Machine-learning estimates, not calculations

Within ML-estimated r2SCAN+rVV10, orthorhombic Li$_3$PO$_4$(100) covered by orthorhombic BaAg$_2$(011) (remark: this method failed a lab check: work of separation) is found to have a work of separation of 0.6 J/m².